Estimated by a model fitted to DFT

When cubic Pd3Sn (100) deposited on tetragonal BaTiO3 (100) is calculated with ML-r2SCAN+rVV10 (remark: this method failed a lab check: work of separation), the work of separation is 1.91 J/m².
We ran ML-r2SCAN+rVV10 on R-3m PdCoO2(0001) on P4/nmm BiOBr(001) (remark: this method failed a lab check: work of separation) and found that its work of separation is 1.22 J/m².
We ran ML-r2SCAN+rVV10 on trigonal PtSe2 (0001) deposited on cubic YSb (100) and found that its work of separation is 0.49 J/m².
We ran ML-r2SCAN+rVV10 on I4/mmm WSi2(101) on I4/mmm La2BiO2(101) and found that its work of separation is 1.47 J/m².
We ran ML-r2SCAN+rVV10 on tetragonal Pt3Ge (101) deposited on rhombohedral Bi2GeTe4 (0001) (remark: this method failed a lab check: work of separation) and found that its work of separation is 1.07 J/m².
When NiAs-type RhTe (10-10) deposited on hexagonal Zr (0001) is calculated with ML-r2SCAN+rVV10, the work of separation is 3.26 J/m².
We ran ML-r2SCAN+rVV10 on triclinic HfZrO4 (001) [baddeleyite (001)] deposited on tetragonal KAlF4 (001) and found that its work of separation is 0.29 J/m².
When Fm-3m GeTe(111) on I4/mmm Ba2ZrO4(110) is calculated with ML-r2SCAN+rVV10, the work of separation is 0.67 J/m².
We ran ML-r2SCAN+rVV10 on PuBr3-type DyCl3 (010) deposited on monoclinic MgMoO4 (110) and found that its work of separation is 0.23 J/m².
When Bi(0001) on Pd-ended PdCoO2(0001) (delafossite structure) is calculated with ML-r2SCAN+rVV10 (remark: this method has passed no lab check, and failed one on pairs that react), the work of separation is 2.61 J/m².
We ran ML-r2SCAN+rVV10 on L12 NbRh3 (100) deposited on ferroelectric orthorhombic ZrO2 (100) (remark: this method failed a lab check: work of separation) and found that its work of separation is 2.27 J/m².
We ran ML-r2SCAN+rVV10 on P63/mmc Ti2GaN(0001) on Pm-3m MgPd(111) and found that its work of separation is 3.65 J/m².
When rhombohedral MoB2 (01-12) deposited on orthorhombic YSi (010) is calculated with ML-r2SCAN+rVV10, the work of separation is 2.51 J/m².
We ran ML-r2SCAN+rVV10 on Pm-3m TbZn(110) on Ia-3 Ho2O3(110) (remark: this method failed a lab check: work of separation) and found that its work of separation is 2.13 J/m².
When orthorhombic W2C (010) deposited on rhombohedral FeBO3 (0001) is calculated with ML-r2SCAN+rVV10 (remark: this method failed a lab check: work of separation), the work of separation is 2.25 J/m².
When rock-salt InTe (111) deposited on orthorhombic SnS (100) is calculated with ML-r2SCAN+rVV10 (remark: this method failed a lab check: work of separation), the work of separation is 0.39 J/m².